Output of a DFT surrogate:

Cs2AsCl5 (space group I4mm) by ML-r²SCAN+rVV10 shifted to the HSE06 gap → refractive index n in the crystallographic c direction at λ = 589 nm 1.78
BiCl3 (space group P-31m) by ML-r²SCAN+rVV10 shifted to the HSE06 gap → refractive index n in the crystallographic c direction at λ = 589 nm 2.12
CsNdZnTe3 (space group Cmcm) by ML-r²SCAN+rVV10 shifted to the HSE06 gap → refractive index n in the crystallographic c direction at λ = 589 nm 2.91
Sr3Ga2O6 (space group R-3m) by ML-r²SCAN shifted to the HSE06 gap → refractive index n in the crystallographic c direction at λ = 589 nm 1.81
arsenic pentoxide (space group Pmma) by ML-r²SCAN shifted to the HSE06 gap → refractive index n in the crystallographic c direction at λ = 589 nm 1.87
Bi2Si3S9 (space group P6_3/m) by ML-r²SCAN shifted to the HSE06 gap → refractive index n in the crystallographic c direction at λ = 589 nm 2.76
Hg2GeSe2S (space group Cmc2_1) by ML-r²SCAN shifted to the HSE06 gap → refractive index n in the crystallographic c direction at λ = 589 nm 3.53
thallium fluoride (space group Pbcm) by ML-r²SCAN+rVV10 shifted to the HSE06 gap → refractive index n in the crystallographic c direction at λ = 589 nm 2.21
RbGa3Cl8 (space group C2/m) by ML-r²SCAN shifted to the HSE06 gap + spin-orbit coupling → refractive index n in the crystallographic c direction at λ = 589 nm 1.75
RbPoF5 (space group Pnma) by ML-r²SCAN shifted to the HSE06 gap → refractive index n in the crystallographic c direction at λ = 589 nm 1.62
Li2NiP2S6 (space group P312) by ML-r²SCAN shifted to the HSE06 gap → refractive index n in the crystallographic c direction at λ = 589 nm 2.25
Ba3US6 (space group R-3c) by ML-r²SCAN+rVV10 shifted to the HSE06 gap → refractive index n in the crystallographic c direction at λ = 589 nm 2.63
MgNi4O5 (space group P3m1) by ML-r²SCAN shifted to the HSE06 gap → refractive index n in the crystallographic c direction at λ = 589 nm 2.13
NH4Cu(HTeO3)2Cl (space group Pnma) by ML-r²SCAN shifted to the HSE06 gap → refractive index n in the crystallographic c direction at λ = 589 nm 1.83
Sr4Zn5Cd6Te15 (space group Imm2) by ML-r²SCAN shifted to the HSE06 gap → refractive index n in the crystallographic c direction at λ = 589 nm 3.04
mercury titanate (space group P2_1/c) by ML-r²SCAN shifted to the HSE06 gap → refractive index n in the crystallographic c direction at λ = 589 nm 2.40
CoTi3Sn2(PO4)6 (space group R3c) by ML-r²SCAN shifted to the HSE06 gap → refractive index n in the crystallographic c direction at λ = 589 nm 1.93
Li2Sc2ZrSe6 (space group C2/m) by ML-r²SCAN shifted to the HSE06 gap → refractive index n in the crystallographic c direction at λ = 589 nm 2.89
chalcopyrite lithium aluminum telluride by ML-r²SCAN shifted to the HSE06 gap → refractive index n in the crystallographic c direction at λ = 589 nm 2.53
BaMgOTe (space group P4/nmm) by ML-r²SCAN+rVV10 shifted to the HSE06 gap → refractive index n in the crystallographic c direction at λ = 589 nm 2.32
BiSb7O19 (space group P-6c2) by ML-r²SCAN shifted to the HSE06 gap + spin-orbit coupling → refractive index n in the crystallographic c direction at λ = 589 nm 2.07
K4Mg4Ni4Se3Br4O21 (space group P-1) by ML-r²SCAN+U shifted to the HSE06 gap → refractive index n in the crystallographic c direction at λ = 589 nm 1.77
FeSn2Se3 (space group Pnma) by ML-r²SCAN+rVV10 shifted to the HSE06 gap → refractive index n in the crystallographic c direction at λ = 589 nm 4.24
MgAl2Se4 (space group I-42m) by ML-r²SCAN+rVV10 shifted to the HSE06 gap → refractive index n in the crystallographic c direction at λ = 589 nm 2.41
NaZnAs (space group P63/mmc) by ML-r²SCAN+rVV10 shifted to the HSE06 gap → refractive index n in the crystallographic c direction at λ = 589 nm 2.79
Sr2ZnHfO5 (space group Cmc2_1) by ML-r²SCAN shifted to the HSE06 gap → refractive index n in the crystallographic c direction at λ = 589 nm 1.92
yttrium hexacyanocobaltate (space group P6_3/mmc) by ML-r²SCAN shifted to the HSE06 gap → refractive index n in the crystallographic c direction at λ = 589 nm 1.61
K6Tl13Te3Cl (space group P-1) by ML-r²SCAN+rVV10 shifted to the HSE06 gap → refractive index n in the crystallographic c direction at λ = 589 nm 3.53
CsRbFe2Br8 (space group C2/m) by ML-r²SCAN+U+rVV10 shifted to the HSE06 gap → refractive index n in the crystallographic c direction at λ = 589 nm 1.90
TlY(SO4)2 (space group R-3) by ML-r²SCAN shifted to the HSE06 gap → refractive index n in the crystallographic c direction at λ = 589 nm 1.72
LaI3 (space group P-31m) by ML-r²SCAN+rVV10 shifted to the HSE06 gap → refractive index n in the crystallographic c direction at λ = 589 nm 2.18
Gd3BiO4I4 (space group Pmm2) by ML-r²SCAN+U shifted to the HSE06 gap → refractive index n in the crystallographic c direction at λ = 589 nm 2.25